Estimated by a model fitted to DFT

1. zinc-blende ZnS, interstitially diffusing Zr with charge 0: ML-predicted HSE06 migration enthalpy 1.34 eV
2. HfZrO4 in Pc, nearest-neighbor pair of Sr replacing a Hf atom and substitutional B on the Zr sublattice, an ordered alloy: ML-HSE06 reaction energy gain for B_Zr(0) + Sr_Hf(0) → B_Zr–Sr_Hf(0) 1.83 eV
3. bixbyite In2O3, substitutional La on the In sublattice paired with a Te_O substitution: estimated HSE06 pair binding energy at total charge +6 0.46 eV
4. sapphire (Al2O3), P_Al substitution next to P replacing an Al atom: estimated HSE06 binding energy (attraction positive) for P_Al(-2) + P_Al(0) → P_Al–P_Al(-2) 2.14 eV
5. 4H-SiC in P63mc, complex of beryllium substituting for carbon and nitrogen in place of one silicon atom: ML-HSE06 binding energy (positive if they attract) (Be_C(-2) + N_Si(+1) → Be_C–N_Si(-1)) 3.26 eV
6. diamond, Ru on the C sublattice paired with interstitial Na at nearest-neighbour distance: surrogate HSE06 (remark: shallow levels aren't counted) ε(+2/+1) referenced to the valence band edge 1.87 eV
7. zinc-blende GaAs, interstitial Cl next to interstitial Cr: estimated HSE06 binding energy (positive if they attract) (between neutral defects) 1.18 eV
8. anatase TiO2, single O vacancy immediately neighbouring K on the Ti sublattice: ML-estimated HSE06 (remark: shallow levels aren't counted) depth of the +2/+1 level below the CBM 2.64 eV
9. h-BN, nearest-neighbour pair of N on the B sublattice and the La_B substitutional defect: ML-HSE06 (remark: shallow levels aren't counted) transition level above valence band (0/-1) 4.47 eV
10. wurtzite ZnO, one Mn atom in an interstitial position and Li on the Zn sublattice side by side: ML-HSE06 (remark: shallow levels aren't counted) thermodynamic charge transition level (+2/+1) from the valence band 1.32 eV
11. wurtzite AlN, Fe substituting for Al paired with Sn in place of one Al atom: estimated HSE06 binding energy for Fe_Al(0) + Sn_Al(+1) → Fe_Al–Sn_Al(+1) 0.01 eV
12. monoclinic ZrO2 in P21/c, Hf substituting for Zr next to the Li_Zr substitutional defect: estimated HSE06 (remark: shallow levels aren't counted) transition level below conduction band (-1/-3) 3.5 eV
13. HfO2 in P21/c, P migration by the vacancy mechanism, monoclinic, on O's site, paired with a vacancy of O, charge +1: estimated HSE06 long-range migration barrier 2.53 eV
14. monoclinic Ga2O3, C at a site normally held by Ga in the first coordination shell of Mn at an interstitial site: ML-HSE06 (remark: shallow levels aren't counted) +1/0 level below the conduction band minimum 0.1 eV
15. zinc-blende BAs, Cl_i defect and one Nb atom in place of a host B atom side by side: surrogate HSE06 charge-conserving binding energy for Nb_B(+1) + Cl_i(0) → Nb_B–Cl_i(+1) 1.15 eV
16. GaP, Mo interstitial [+4], zinc-blende: ML-estimated r2SCAN migration barrier 1.82 eV